Estimates, from a fitted model

# ML-estimated fundamental gap [eV]; ML-estimated thermal conductivity [W/(cm K)]; ML-estimated Debye temperature [K]; ML-estimated bulk modulus K [GPa]
H₃La₀.₃₉Y₀.₆₁: 2.3, 0.0382, 456, 74
HgNi₀.₁₆Cr₁.₈₄S₄: 1.2, 0.0200, 243, 92
Ga₀.₆₅In₁.₃₅O₃: 3.3, 0.107, 464, 189
K5La2BiTe7: 1.3, 0.0060, 156, 20.9
Ba₂Sb₂S₃O₂: 2.4, 0.0113, 214, 34.0
Sr3ZnTiO6: 3.7, 0.0147, 423, 118
Ni₆Ge₆S₂₄H₁₂: 2.0, 0.0301, 285, 29.8
Zr₁.₅₈₁Nb₀.₂₇₉CuS₄: 0.9, 0.0132, 305, 91
Y₄Te₆S₆Ge₃: 1.2, 0.0103, 217, 37.2
Zn₀.₈₃Hg₀.₁₇Te: 1.4, 0.0183, 201, 48.0
B14IrO24: 2.9, 0.083, 543, 47.6
TlVS₃: 0.9, 0.0073, 190, 31.0
Rb₂SnZnTe₄: 1.2, 0.0065, 142, 16.3
InP₀.₉Bi₀.₁: 0.9, 0.080, 271, 67
RbTl₂Sb₃Se₇I₂: 1.4, 0.00397, 134, 19.2
Ca₂YInTe₅: 1.4, 0.0086, 190, 33.4